Estimates, from a fitted model

# ML-estimated electronic permittivity; ML-estimated band gap [eV]; ML-estimated elastic modulus E [GPa]; ML-estimated coefficient of thermal conductivity [W/(cm K)]; ML-estimated Debye temperature [kelvins]
Ag5AuO4: 6.9, 1.22, 43.7, 0.014, 169
HNbSiO5 (#62): 3.65, 4.18, 133, 0.029, 520
NO4Sr2: 3.35, 2.46, 81, 0.017, 365
Tm1.95Y0.05S3: 5.9, 2.72, 89, 0.023, 275
Nd2Ti4O11: 4.97, 3.34, 187, 0.022, 514
Ba2VSe4: 6.3, 1.02, 34.6, 0.0063, 169
TbSbO3: 4.36, 3.22, 92, 0.022, 301
Ga0.25Al0.75P: 7.7, 2.45, 126, 0.27, 498
AsBiTeSe2 (R-3m): 33.4, 0.35, 54, 0.0075, 186
CoO10Sm2Zr3: 4.40, 2.93, 195, 0.021, 477
Al0.12Ga0.38In0.5As0.5P0.5: 9.7, 1.57, 94, 0.050, 314
Cu2Ga0.17Ge0.83Se3: 10.6, 1.15, 58, 0.016, 244
AlAuSe2: 6.8, 2.14, 48.5, 0.011, 179
Mg2TaN3: 7.1, 2.44, 292, 0.054, 544
Ga0.36In0.64P: 9.2, 1.78, 99, 0.15, 338
Sr3Fe(SeO3)4: 3.37, 2.72, 59, 0.017, 306
InScF6: 2.05, 7.97, 46.2, 0.043, 315
La3Zr6N11: 9.0, 1.78, 239, 0.033, 493
Er4Ta2Se3O17: 4.11, 4.19, 131, 0.018, 353
Ti1.94Sn0.06O3: 7.5, 0.30, 204, 0.038, 639
AgPb3F13: 2.71, 2.76, 32.2, 0.010, 187
LiI0.67Br0.33: 3.59, 6.00, 31.4, 0.009, 209
BaSnSiO5: 3.17, 4.64, 129, 0.027, 417
Mn0.874Mg0.046O: 4.67, 3.68, 144, 0.055, 515